Machine-learning estimates, not calculations

Task: estimate the surrogate r²SCAN+rVV10 result for hexagonal NiSb(10-11)/chalcopyrite CuAlTe<sub>2</sub>(001) (remark: this method failed a lab check: work of separation).
Answer: work per unit area to separate the interface into two free surfaces 1.28 J/m2

Task: estimate the surrogate r²SCAN+rVV10 result for Fm-3m HoAs(100) on P41212 SiO2(100) (remark: this method failed a lab check: work of separation).
Answer: work per unit area to separate the interface into two free surfaces 2.02 J/m2

Q: What does surrogate r²SCAN+rVV10 give for P4/mbm Nb3Si2(100) on Pnma Ca2SiO4(100) (remark: this method failed a lab check: work of separation)?
A: The work per unit area to separate the interface into two free surfaces is 1.77 J/m2.

Task: estimate the surrogate r²SCAN+rVV10 result for orthorhombic ZrGe<sub>2</sub>(001)/rhombohedral Ti<sub>2</sub>O<sub>3</sub>(11-20).
Answer: work per unit area to separate the interface into two free surfaces 1.43 J/m2

Task: estimate the surrogate r²SCAN+rVV10 result for hexagonal TaS<sub>2</sub>(0001)/hexagonal WN(10-10).
Answer: work per unit area to separate the interface into two free surfaces 0.72 J/m2

Q: What does surrogate r²SCAN+rVV10 give for Pm-3m ZrRu(110) on Fd-3m YRh2(110)?
A: The work per unit area to separate the interface into two free surfaces is 3.85 J/m2.

Q: What does surrogate r²SCAN+rVV10 give for I41md TaP(001) on Pnnm NiSb2(110)?
A: The work per unit area to separate the interface into two free surfaces is 3.58 J/m2.

Q: What does surrogate r²SCAN+rVV10 give for tetragonal Cs<sub>2</sub>HgO<sub>2</sub>(110)/orthorhombic AlGaN<sub>2</sub>(010) [wurtzite (10-10)]?
A: The work per unit area to separate the interface into two free surfaces is 0.89 J/m2.

Task: estimate the surrogate r²SCAN+rVV10 result for γ′-Cu<sub>3</sub>Al(100)/trigonal HfTe<sub>2</sub>(0001).
Answer: work per unit area to separate the interface into two free surfaces 0.76 J/m2

Task: estimate the surrogate r²SCAN+rVV10 result for fcc Al(111)/tetragonal Bi<sub>2</sub>OS<sub>2</sub>(001) (remark: this method failed a lab check: work of separation).
Answer: work per unit area to separate the interface into two free surfaces 0.61 J/m2

Task: estimate the surrogate r²SCAN+rVV10 result for cubic Fe(110)/cubic Nb<sub>3</sub>Pt(100).
Answer: work per unit area to separate the interface into two free surfaces 4.49 J/m2

Q: What does surrogate r²SCAN+rVV10 give for NaCl-type ThGe(100)/trigonal Sb<sub>2</sub>Te(0001)?
A: The work per unit area to separate the interface into two free surfaces is 0.88 J/m2.